Surrogate-model predictions

When a nearest-neighbor pair of an extra, interstitial Na atom and W at a Hf site in monoclinic HfO2 in P21/c is calculated with ML-HSE06 (remark: shallow levels aren't counted), the ε(+2/+1) referenced to the valence band edge is 3.27 eV. We ran estimated HSE06 on Mg substituting for C next to Se at a Si site in 4H-SiC (remark: shallow levels aren't counted) and found that its location of ε(+1/0) above the valence band edge is 1.05 eV. We ran estimated HSE06 on a single Te atom replacing O as a nearest neighbour of the Te_O substitutional defect in β-Ga2O3 (remark: shallow levels aren't counted) and found that its +6/+4 level, VBM-referenced is 0.54 eV. When Cd on Zr's site next to interstitial H in m-ZrO2 is calculated with ML-HSE06 (remark: shallow levels aren't counted), the 0/-1 thermodynamic level (from VBM) is 0.96 eV. When an interstitial N atom immediately neighbouring the Br_O substitutional defect in α-quartz SiO2 in P3221 is calculated with surrogate HSE06 (remark: shallow levels aren't counted), the ε(+2/+1) above the valence band maximum is 1.2 eV. When the Ni interstitial as a nearest neighbour of the K_i defect in wurtzite GaN is calculated with ML-estimated HSE06 (remark: shallow levels aren't counted), the +2/+1 charge-state transition energy above the VBM is 1.36 eV.